## monoclinic Bi5Ti2O12 in C2, No. 5
ML-r2SCAN+U results
electron band mass: 5 m₀

## Tc3V on amorphous SiO2
ML-r2SCAN results
remark: a learned potential made the glass; this method failed a lab check
EWF: 4.1 eV

## monoclinic AgBa(TeO4)2 in C2/m, No. 12
ML-HSE06 results
high-frequency dielectric constant ε∞: 3.7

## trigonal HgBeSe2 in P3121, No. 152
ML-r2SCAN+rVV10 results
mh*: 0.9 m₀

## In0.125Al0.0625Ga0.8125As/InAs heterostructure, pseudomorphic on Zn0.0625Cd0.9375Te(110)
ML-HSE06 with spin–orbit coupling results
remark: this method failed a lab check
barrier height for electrons going from In0.125Al0.0625Ga0.8125As to InAs: 0.0 eV

## orthorhombic ScYH2O2 in Pmc21, No. 26
ML-r2SCAN results
predicted energy band gap: 3.3 eV

## K2UTaO6 in Fm-3m
ML-r2SCAN results
mh*: 15 m₀

## Ba3Sr2Ho2Sn10 in Cmcm, (010) surface
ML-r2SCAN results
surface energy σ: 0.3 J/m^2

## orthorhombic MoPd in Pmma, No. 51, Mo–Pd exchange defect, charge: 0
ML-r2SCAN results
site-exchange energy for two neighboring atoms: 0.9 eV

## monoclinic WO3(001) surface in P21/m, No. 11
ML-r2SCAN+rVV10 results
ionisation energy: 8.8 eV

## tetragonal W2SeS3 in P42/mnm, No. 136
ML-HSE06 results
predicted energy band gap: 1.3 eV

## tetragonal Ir4Al3 in I4/mmm, No. 139
ML-r2SCAN, quasi-harmonic to first order results
mean linear thermal expansion coefficient at room temperature from r2SCAN: 7 ppm/°C

## tetragonal La2Ag2O2TeS in P4mm, No. 99, lanthanum vacancy
ML-HSE06 results
remark: further charges may be stable
acceptor level (0/−1) above Ev: 0.0 eV

## CaS (100)/Ca2SiO4 (010) junction
ML-r2SCAN+rVV10 results
remark: this method failed a lab check
ideal work of separation (W_sep): 0.9 J/m^2

## hexagonal Y2LaSi3 in P63/mmc, No. 194, silicon diffusing interstitially, path: the easiest
ML-r2SCAN on a learned potential's paths results
migration barrier: 0.9 eV

## Si5O(PO4)6 in R-3, C on O's site, in the growth that favours it most
ML-r2SCAN with HSE06 band edges results
remark: further charges may be stable
formation energy (EF = Eg/2): 4.8 eV